Within ML-r²SCAN+rVV10, the In2O3(0001) (corundum structure)–Ce(111) interface (remark: this method failed a lab check) is found to have a W_sep of 2.8 J/m².

Al(111) on ZrSiO4(100) (zircon structure) was studied in ML-r²SCAN+rVV10 with HSE06 band edges, where its electron Schottky barrier equals 1.4 eV.

Within ML-r²SCAN+rVV10 with HSE06 band edges, 1L PtTe2 in contact with Ni(111) (remark: this method failed a lab check) is found to have an electron Schottky barrier of 1.0 eV.

Co3InAl3 in R-3m was studied in ML-r²SCAN, where its predicted E_gap equals 0.0 eV.

Sc6Ta3In3S9O2 in Pmma was studied in ML-r²SCAN, where its compression modulus equals 74 GPa.

Within ML-r²SCAN, melt-quenched amorphous Ni66B15P19 (at.%) (remark: a learned potential made the glass) is found to have a formation energy of -0.3 eV/atom.

Within ML-r²SCAN+rVV10, Fm-3m SrCl2(111) on P63/mmc Hf2S(0001) (remark: this method failed a lab check) is found to have a W_sep of 1.1 J/m².

the amorphous La0.8Al0.2O1.29N0.14/Si3Ge heterojunction was studied in ML-r²SCAN with hybrid band edges (remark: a learned potential made the glass; this method failed a lab check), where its conduction-band offset ΔE_c (barrier for electrons) equals 1.8 eV.